Estimates for ideal, clean interfaces

| Crystal | Functional | Remark | Work of separation [J/m²] |
|---|---|---|---|
| Ag(111) bonded to BeAl$_{2}$O$_{4}$(100) (olivine structure) | ML-predicted r²SCAN+rVV10 | this method failed a lab check: a work of adhesion's change between two substrates | 1.1 |
| LiTl(100) (Pm$\bar{3}$m)/Cu$_{3}$Ge(100) (Pmmn) interface | ML-predicted r²SCAN+rVV10 | - | 1.6 |
| BaHBr(001) (P4/nmm)/PbSe(111) (Fm$\bar{3}$m) interface | ML-predicted r²SCAN+rVV10 | - | 0.2 |
| Fe$_{4}$N(100) (Pm$\bar{3}$m)/Au(110) (Fm$\bar{3}$m) interface | ML-predicted r²SCAN+rVV10 | - | 3.7 |